Output of a DFT surrogate for real and hypothetical materials (not first-principles results):

Calculations on MgZn2NF3 (No. 123) with ML-DFT (r2SCAN) yield an electron band mass of 0.33 m₀. Calculations on Rb6CaZn3OsF20 (No. 4) with ML-DFT (r2SCAN) yield an electron band mass of 18.7 m₀.